Estimates, from a fitted model

For each compound: ML-estimated band gap [eV]; ML-estimated room-temperature thermal conductivity [W/(m K)]
BaSrMgP<sub>2</sub>: 1.7 1.50
Cu<sub>2</sub>S<sub>0.95</sub>Te<sub>0.05</sub>: 1.9 0.88
Ca<sub>2</sub>Mg<sub>0.8</sub>Zn<sub>0.2</sub>WO<sub>6</sub>: 3.7 2.79
K<sub>2</sub>MgGe<sub>4</sub>O<sub>10</sub>: 4.9 2.39
CrH<sub>9</sub>N<sub>3</sub>I<sub>3</sub>: 1.9 1.62
Fe2Ga2Al2S9: 1.8 2.66
La<sub>3</sub>SiAgTe<sub>7</sub>: 1.3 0.66
Tl<sub>2</sub>S<sub>3</sub>: 1.7 0.74
Y3AgSiSe7: 2.1 0.80
RbYHgSe<sub>3</sub>: 2.4 0.72
Cs<sub>0.94</sub>Rb<sub>0.06</sub>SnI<sub>3</sub>: 1.3 0.367
Ni(BiO<sub>3</sub>)<sub>2</sub> (P4<sub>2</sub>/mnm): 1.1 8.0
In<sub>2</sub>STe<sub>2</sub>: 1.3 0.84
Rh0.98Pt0.02As2 (Pnnm): 1.0 13.6
Mg<sub>0.59</sub>Mn<sub>0.41</sub>GeN<sub>2</sub>: 2.9 11.0
LiMgP<sub>0.87</sub>V<sub>0.13</sub>O<sub>4</sub>: 4.2 3.66
KTeTl<sub>2</sub>S<sub>6</sub>: 2.0 0.59
ZnSe<sub>0.8</sub>O<sub>0.2</sub> (F-43m): 2.3 4.18
TiP2O6: 2.7 4.20
ZnGa<sub>2</sub>TeSe<sub>3</sub>: 2.2 2.55
NaGaSi3Se8: 2.8 0.86
CdAl<sub>1.84</sub>Ga<sub>0.16</sub>Se<sub>4</sub>: 3.0 1.66
Rb2LiScI6: 3.0 0.52
Pt<sub>0.91</sub>Fe<sub>0.09</sub>O (Fm-3m): 1.1 8.8